According to ML-revTPSS, Nb10Zn5Ni6Ge5Pd4 (space group Pnma) has a formation energy per atom of -0.40 eV per atom.
At the ML-r2SCAN and r2SCAN+rVV10 level, SrCdGeSe4 (space group Ama2) shows an ε_inf of 6.05.
At the ML-r2SCAN level, the (10-11) surface of Rh12Pt2As7 (space group R-3) shows a specific surface energy of 1.48 J m⁻².
According to ML-r2SCAN, the (110) surface of HfCa7 (space group Cmmm) has a specific surface energy of 0.54 J m⁻².
At the ML-r2SCAN+rVV10 level, a-Ta0.8Zr0.2O2.4 (remark: a learned potential made the glass) shows a Young's modulus of 98 GPa.
At the ML-HSE06 level, CaGaON (space group Pca2_1) shows an estimated Eg of 3.49 eV.
According to ML-r2SCAN, MoPt2Si3 on a SiGe(110) substrate has an interfacial energy per unit area (γ_int) of 0.81 J m⁻².
According to ML-r2SCAN+rVV10, In(101) on HfGeO4(001) (scheelite structure) (remark: this method failed a lab check) has an ideal work of separation of 0.46 J m⁻².